Machine-learning estimates for possibly hypothetical materials.

Compound & Symmetry & System & Functional & Remark & Result \\
\hline
Co3Ga2Bi & P6/mmm & (10-11) surface & ML-r²SCAN & - & work function 4.3 eV \\
PbSe(110) (Fm$\bar{3}$m) on top of LaTaO$_4$(100) (P2$_1$/c) & - & - & ML-r2SCAN+rVV10 with HSE06 band edges & - & valence-band offset (PbSe minus LaTaO$_4$) 3.1 eV \\
Pt3In & I4/mmm & - & ML-r2SCAN+rVV10 & - & estimated band gap 0.0 eV \\
W & - & dilute Cr dopant & ML-r²SCAN & - & solution energy relative to the elemental solute 0.4 eV \\
a-HfO$_2$-Ta$_2$O$_5$-Al$_2$O$_3$ (22.8 mol% Ta$_2$O$_5$ and 11.4 mol% Al$_2$O$_3$, balance HfO$_2$) & - & - & ML-r2SCAN+rVV10 & a learned potential made the glass & energy of formation ΔE$_f$ -3.4 eV per atom \\
Mo$_3$HfC$_4$ & Cmmm & (021) facet & ML-r²SCAN & - & work function 3.9 eV \\
CaCrTeO$_7$ & I4$_1$/amd & - & ML-r2SCAN+rVV10 & - & B$_0$ 78 GPa \\
C$_{11}$H$_8$Nd$_2$ & P2$_1$ & - & ML-r2SCAN+rVV10 & - & formation energy -0.2 eV per atom \\
AgBiS$_2$ & P6$_3$mc & (0001) facet, from the bulk band edges & ML-r²SCAN & - & ionization energy 5.1 eV \\
In0.0625Ga0.9375As0.875Sb0.125/In0.75Al0.25P on InP(001) & - & - & ML-HSE06 with spin–orbit coupling & this method failed a lab check & valence-band offset (In$_{0.0625}$Ga$_{0.9375}$As$_{0.875}$Sb$_{0.125}$ minus In$_{0.75}$Al$_{0.25}$P) 0.7 eV \\
Pd$_8$InAl$_2$ & C2/m & (001) facet & ML-r²SCAN & - & surface formation energy 1.5 J/m2 \\
Sr2YMn2FeO9 & No. 14 & - & ML-r2SCAN+U+rVV10 & - & formation energy -2.7 eV per atom \\
PtSn$_2$ on top of SiGe(110) & - & - & ML-r²SCAN & - & interfacial energy 0.7 J/m2 \\
Ca solute in Al at 750 K & - & - & ML-r²SCAN & - & ΔG$_{seg}$ (bulk → GB) -1.1 eV \\
ScY$_{15}$O$_{24}$ & C2 & - & ML-r²SCAN & - & m$_h$ 6 m_0 \\
a-Mg$_9$S$_{52}$Sb$_{25}$Se$_{14}$ & - & - & ML-r2SCAN+rVV10 & a learned potential made the glass & Young modulus 24 GPa \\
CuCoGeS$_4$ & Imma & (110) facet & ML-RPBE & - & RPBE ΔE$_{ads}$(*O) 1.7 eV \\
a-Si$_{0.64}$Al$_{0.25}$La$_{0.11}$O$_x$N$_y$ (N/(N+O) = 0.22) & - & - & ML-HSE06 & a learned potential made the glass & estimated electronic gap counting tail states 4.6 eV \\
Zn0.1875Cd0.8125S/In0.875Ga0.125P on In0.375Ga0.625As(001) & - & - & ML-HSE06 with spin–orbit coupling & this method failed a lab check & valence-band offset (Zn$_{0.1875}$Cd$_{0.8125}$S minus In$_{0.875}$Ga$_{0.125}$P) -0.9 eV \\
triclinic CaGe$_2$O$_5$ & - & at T = 300 K & ML-r²SCAN & - & phonon thermal conductivity of the isotopically pure crystal 7 W m⁻¹ K⁻¹ \\
EuSrPtAlO$_2$ & P4/nmm & (001) facet & ML-r²SCAN & - & work function 1.7 eV \\
LaRuGa4 & Pmma & - & ML-r²SCAN & - & B$_0$ 91 GPa \\
a-As$_{31}$Ga$_{17}$Se$_{41}$Si$_{11}$ & - & - & ML-r2SCAN+D3 & a learned potential made the glass & estimated band gap (tail states excluded) 1.7 eV \\
Ga$_2$SbS & I$\bar{4}$2d & (110) facet & ML-r2SCAN+rVV10 & - & surface formation energy 0.5 J/m2 \\